Surrogate-model predictions

ZrSiO4 in I41/amd, Ca_int in charge state +2, zircon-type by surrogate r2SCAN -> migration energy 0.25 eV
In2O3, Mo interstitial with charge +6, bixbyite by estimated HSE06 -> migration barrier 1.61 eV
hafnium silicate in I4₁/amd, #141, interstitial vanadium diffusion, zircon-type, +3 charge state by ML-predicted r2SCAN -> migration barrier 0.74 eV
ZrO2, Te_O + V_O complex [0], tetragonal by estimated r2SCAN -> migration enthalpy 3.77 eV
4H-SiC, W_C bound to a nearest-neighbour C vacancy in the +1 charge state by surrogate r2SCAN -> hopping barrier for long-range diffusion 4.6 eV
hexagonal La2O3, P_O bound to a nearest-neighbour O vacancy in charge state +1 by estimated HSE06 -> hopping barrier for long-range diffusion 1.6 eV
BAs, Ta_i with charge +3, zinc-blende by ML-predicted r2SCAN -> migration barrier 2.22 eV
α-Al2O3, interstitial Sc [+3] by ML-estimated r2SCAN -> diffusion barrier 3.59 eV
AlAs in F-43m, diffusing S interstitials carrying total charge -2, zinc-blende by ML-predicted HSE06 -> migration barrier 1.35 eV
zinc-blende ZnS, Te_S–V_S complex [0] by estimated r2SCAN -> rate-limiting migration barrier 2.78 eV
WC-type TaN, Sb_Ta–V_Ta pair by surrogate r2SCAN -> diffusion barrier 3.49 eV
BeO in P63mc, S migration by the vacancy mechanism, wurtzite, on O's site, paired with a vacancy of O, charge +2 by ML-predicted r2SCAN -> diffusion barrier 2.65 eV
Y3Al5O12 in Ia-3d, vacancy-assisted Se on O sites (with V_O) in the 0 charge state, garnet by ML-predicted HSE06 -> activation energy for migration 4.04 eV
ZnSe in F-43m, interstitial Mo diffusion, zinc-blende, charge +1 by estimated r2SCAN -> migration barrier 0.85 eV
zinc-blende GaSb, interstitial Ti atom [0] by ML-predicted r2SCAN -> kinetic barrier to long-range diffusion 1.14 eV
orthorhombic Si2N2O, 0 state of Ga interstitial by ML-r2SCAN -> migration enthalpy 0.66 eV
anatase TiO2, interstitial Te [+6] by ML-r2SCAN -> diffusion barrier 2.57 eV
GaP in F-43m, Pd migration by the interstitial mechanism, zinc-blende, charge +1 by surrogate r2SCAN -> long-range migration barrier 0.37 eV
ZnO, interstitial Te atom with charge +2, wurtzite by estimated r2SCAN -> migration barrier 0.83 eV
MgO, Pt in interstitial configuration with charge +2, rock-salt by ML-predicted r2SCAN -> activation energy for migration 1.2 eV
bulk hexagonal BN, interstitial Co, q = +3 by ML-estimated r2SCAN -> kinetic barrier to long-range diffusion 0.84 eV
MoS2 in P63/mmc, +1 state of interstitially diffusing H, bulk 2H by estimated r2SCAN -> rate-limiting migration barrier 0.55 eV
InP in F-43m, interstitial tungsten diffusion, zinc-blende, charge +3 by ML-predicted r2SCAN -> diffusion barrier 1.57 eV
CdTe in F-43m, S interstitial in the 0 charge state, zinc-blende by estimated HSE06 -> long-range migration barrier 0.64 eV